Estimates, from a fitted model

Columns: ML-estimated atomic volume [Å³ per atom]; ML-estimated linear thermal expansion coefficient [10⁻⁶/K]
K2MoH24S4N8: 11.65 28.7
MoZnCa₂O₆: 11.66 12.6
AgRbP₂O₆: 15.35 19.0
PrRb₃Br₆: 40.1 34.4
GaCa₅Sb₂: 30.6 17.4
KBeBO3: 11.97 17.8
Li₀.₇Ti₀.₃In: 19.62 21.9
CaH₂N₂: 10.56 17.6
Gd3OsS7: 20.7 10.2
MgK₂H₁₂Se₂O₁₄: 11.14 28.6
Pb₂FeTmO₇: 12.53 8.0
RhTlBa₃O₆: 16.29 13.5
Tl₃Sb₃S₁₀: 25.6 17.8
KBiTe2: 36.3 22.7
Nd₂Fe₂Te₄WO₅: 19.75 11.8
Co₈RuO₀.₈S₇.₂: 14.18 11.2